Calculated results with some random noise added

approximate HSE06 run on anatase TiO2, substitutional N on the O site adjacent to substitutional Mg on the Ti site finished: E_C − ε(0/-3) = 1.18 eV
approximate HSE06 run on Si3N4 (space group P63/m), Ar migration by the interstitial mechanism, β-phase, charge 0 finished: hopping barrier for long-range diffusion (along [0 0 1]) = 0.19 eV
approximate HSE06 run on cubic GaAs, C-on-As substitution in the first coordination shell of Ga on the As sublattice finished: transition level below conduction band (-2/-3) = 0.57 eV
approximate HSE06 run on monoclinic HfO2, single Sc atom replacing Hf and an extra Cu atom between lattice sites on neighbouring sites finished: transition level above valence band (0/-2) = 5.27 eV
approximate HSE06 run on 4H-SiC, 1NN complex of a vacancy on the Si sublattice with the O_C substitutional defect (remark: v_Si can rearrange into a lower defect) finished: pair binding energy at total charge -2 = 5.04 eV
approximate HSE06 run on hexagonal La2O3, nearest-neighbor pair of a Ge_La substitution and substitutional aluminum on the lanthanum sublattice finished: transition level above valence band (-1/-3) = 5.04 eV
approximate HSE06 run on diamond-cubic Ge (space group Fd-3m), arsenic replacing a germanium atom paired with a hydrogen interstitial finished: binding energy (positive if they attract) (As_Ge(+1) + H_i(-1) → As_Ge–H_i(0)) = 0.75 eV
approximate HSE06 run on monoclinic ZrO2 (space group P21/c), V_O-V_O complex finished: binding energy for all-neutral constituents = 0.06 eV
approximate HSE06 run on diamond, interstitial C finished: transition level above valence band (-1/-2) = 5.13 eV
approximate HSE06 run on 2H-WS2 (space group P63/mmc), Mo on W's site next to a vacancy of S finished: binding energy for Mo_W(0) + v_S(0) → Mo_W–v_S(0) = 0.2 eV
approximate HSE06 run on Cu2O, 0 state of Ni atom at an interstitial site, cuprite (remark: At the highest saddle the closed shell isn't the lowest electronic state) finished: activation energy for migration (in all three dimensions) = 0.75 eV
approximate HSE06 run on fluorite CaF2, vacancy of Ca next to a vacancy of Ca (remark: v_Ca–v_Ca(-3) may not be converged) finished: complex binding energy, v_Ca(-2) + v_Ca(-1) → v_Ca–v_Ca(-3) = -0.5 eV